Calculated results with some random noise added

According to approximate HSE06, the vacancy-O pair (V(N)–O(N)) in h-boron nitride (remark: O_N–v_N can rearrange into a lower defect) has a binding energy (positive if they attract) (Fermi level at the valence band's top) of -1.27 eV.
At the approximate HSE06 level, the Y-Ti pair (Y(Hf)–Ti(Hf)) in monoclinic hafnium(IV) oxide [P21/c] (remark: the host may rearrange around Ti_Hf–Y_Hf(+1)) shows a binding energy (positive if they attract) (Ti_Hf(+1) + Y_Hf(0) → Ti_Hf–Y_Hf(+1)) of 0.57 eV.
According to approximate HSE06, the F-Ca pair (F(O)–Ca(Al)) in alpha-aluminum(III) oxide [R-3c] has a binding energy (positive if they attract) (Ca_Al(+1) + F_O(+1) → Ca_Al–F_O(+2)) of 0.5 eV.
At the approximate HSE06 level, the Ta-N pair (Ta(Hf)–N(O)) in ordered Hf0.5Zr0.5O2 [Pc] (an ordered alloy) shows a binding energy (positive if they attract) (N_O(-1) + Ta_Hf(-1) → N_O–Ta_Hf(-2)) of 0.26 eV.
At the approximate HSE06 level, the Hf-Al pair (Hf(Zr)–Al(Zr)) in monoclinic zirconium(IV) oxide [P21/c] shows a binding energy (positive if they attract) (Al_Zr(-1) + Hf_Zr(0) → Al_Zr–Hf_Zr(-1)) of -0.28 eV.
At the approximate HSE06 level, the Si-B pair (Si(Hf)–B(Si)) in zircon-type hafnium(IV) silicate shows a binding energy (positive if they attract) (Fermi level at the conduction band's bottom) of -0.13 eV.
According to approximate HSE06, the Li-Ca pair (Li(Al)–Ca(Al)) in w-aluminium nitride (remark: the host may rearrange around Ca_Al–Li_Al(+1)) has a binding energy (positive if they attract) (Ca_Al(0) + Li_Al(+1) → Ca_Al–Li_Al(+1)) of 1.41 eV.
According to approximate HSE06, the C-As pair (C(i)–As(C)) in carbon (C) [Fd-3m] has a binding energy (positive if they attract) (between neutral defects) of 5.28 eV.
According to approximate HSE06, the Sn-C pair (Sn(Si)–C(Si)) in alpha-quartz silicon(IV) oxide has a binding energy (positive if they attract) (C_Si(+1) + Sn_Si(0) → C_Si–Sn_Si(+1)) of 0.99 eV.
According to approximate HSE06, a silicon divacancy (V(Si)–V(Si)) in zinc-blende Si0.5Ge0.5 (an ordered alloy) (remark: v_Si–v_Si(0) can rearrange into a lower defect; v_Si–v_Si can rearrange into a lower defect) has a binding energy (positive if they attract) (between neutral defects) of 0.64 eV.
At the approximate HSE06 level, Al on Si's site next to P on Si's site in diamond cubic Si [Fd-3m] shows a binding energy (positive if they attract) (between neutral defects) of 1.95 eV.
At the approximate HSE06 level, F on O's site next to Sc on Mg's site in MgO [Fm-3m] shows a binding energy (positive if they attract) (F_O(+1) + Sc_Mg(0) + e⁻ → F_O–Sc_Mg(0)) of 0.11 eV.
At the approximate HSE06 level, B on C's site next to a vacancy of C in 3C-SiC [F-43m] shows a binding energy (positive if they attract) (B_C(-1) + v_C(+1) → B_C–v_C(0)) of 0.83 eV.
At the approximate HSE06 level, the O-Hf pair (O(i)–Hf(Ga)) in beta-gallium sesquioxide shows a binding energy (positive if they attract) (Hf_Ga(+1) + O_i(+1) → Hf_Ga–O_i(+2)) of 0.49 eV.
According to approximate HSE06, Hf on In's site next to N on O's site in bixbyite In2O3 [Ia-3] has a binding energy (positive if they attract) (Fermi level at the conduction band's bottom) of -0.02 eV.
At the approximate HSE06 level, the Li-Li pair (Li(Be)–Li(Be)) in wurtzite beryllium monoxide shows a binding energy (positive if they attract) (Li_Be(-1) + Li_Be(-1) → Li_Be–Li_Be(-2)) of -0.49 eV.
According to approximate HSE06, the H-H pair (H(i)–H(i)) in germanium-I has a binding energy (positive if they attract) (between neutral defects) of 2.52 eV.
At the approximate HSE06 level, the F-B pair (F(N)–B(Ga)) in α-gallium mononitride shows a binding energy (positive if they attract) (B_Ga(0) + F_N(0) → B_Ga–F_N(0)) of 1.28 eV.
According to approximate HSE06, F on O's site next to Si on Zn's site in wurtzite ZnO [P63mc] has a binding energy (positive if they attract) (Fermi level at the conduction band's bottom) of -1.41 eV.
At the approximate HSE06 level, the vacancy-F pair (V(O)–F(O)) in hexagonal lanthanum sesquioxide [P-3m1] shows a binding energy (positive if they attract) (Fermi level at the host's own trapped hole's level) of -0.09 eV.
At the approximate HSE06 level, the vacancy-Ca pair (V(O)–Ca(Y)) in bixbyite yttrium sesquioxide shows a binding energy (positive if they attract) (Ca_Y(-1) + v_O(0) → Ca_Y–v_O(-1)) of 0.1 eV.
According to approximate HSE06, the Y-La pair (Y(Ca)–La(Ca)) in cubic calcium difluoride (remark: the host may rearrange around La_Ca–Y_Ca(0); the host may rearrange around La_Ca(-1)) has a binding energy (positive if they attract) (La_Ca(-1) + Y_Ca(+1) → La_Ca–Y_Ca(0)) of 0.93 eV.
According to approximate HSE06, Al on Ga's site next to Al on Ga's site in InGaZnO4 [P2/m] (an ordered alloy) has a binding energy (positive if they attract) (Al_Ga(0) + Al_Ga(0) → Al_Ga–Al_Ga(0)) of 0.24 eV.
According to approximate HSE06, the Na-F pair (Na(Sn)–F(O)) in alpha-tin(II) oxide [P4/nmm] has a binding energy (positive if they attract) (between neutral defects) of 1.13 eV.
According to approximate HSE06, F on O's site next to a vacancy of Sn in rutile SnO2 [P42/mnm] (remark: F_O–v_Sn can rearrange into a lower defect; v_Sn can rearrange into a lower defect) has a binding energy (positive if they attract) (F_O(+1) + v_Sn(-3) → F_O–v_Sn(-2)) of 2.63 eV.
According to approximate HSE06, Si on Ga's site next to Te on As's site in zinc-blende GaAs [F-43m] has a binding energy (positive if they attract) (between neutral defects) of -0.57 eV.
At the approximate HSE06 level, the Zn-Cl pair (Zn(Cu)–Cl(O)) in red copper oxide (Cu2O) [Pn-3m] shows a binding energy (positive if they attract) (Cl_O(+1) + Zn_Cu(0) → Cl_O–Zn_Cu(+1)) of 0.41 eV.
According to approximate HSE06, the H-O pair (H(i)–O(N)) in β-trisilicon tetranitride [P63/m] (remark: the host may rearrange around O_N–H_i(0); the host may rearrange around O_N(0)) has a binding energy (positive if they attract) (between neutral defects) of 4.55 eV.
At the approximate HSE06 level, Re on Mo's site next to a vacancy of Mo in 2H-MoS2 [P63/mmc] (remark: the donor level of Re_Mo is probably too deep) shows a binding energy (positive if they attract) (Re_Mo(0) + v_Mo(-2) → Re_Mo–v_Mo(-2)) of 1.2 eV.